Output of a DFT surrogate for known or invented materials:

With ML-DFT (r2SCAN), we obtain for Mo₂CoGe₂ (C2/m) a bulk modulus B0 of 209 GPa.

Calculations on a-TiAlOxNy (Ti:Al = 79:21, O:N = 61:39) with ML-r²SCAN+rVV10 (remark: a learned potential made the glass) yield a formation energy relative to the pure elements of -2.54 eV atom⁻¹.

Calculations on nitrogen vacancy (Vac_{N}) diffusion in LaMgMnGaGeN₆ (C2/c) (ion charge: -3, path: the easiest) with ML-HSE06 on a learned potential's paths yield a diffusion barrier of 1.29 eV.

Calculations on P4/mmm FePt(100) on R-3m CaCN2(01-12) with ML-r²SCAN+rVV10 with HSE06 band edges (remark: this method failed a lab check) yield an electron injection barrier of 2.26 eV.